Task: estimate the ML-r2SCAN+rVV10 with HSE06 band edges result for the Zr(0001)/1L-WSi2N4 junction (remark: this method failed a lab check).
Answer: barrier height Φ_Bn 0.41 eV

Task: estimate the ML-r2SCAN+rVV10 with HSE06 band edges result for the Ti(11-20)/1L-phosphorene junction (remark: this method failed a lab check).
Answer: barrier height Φ_Bn 1.13 eV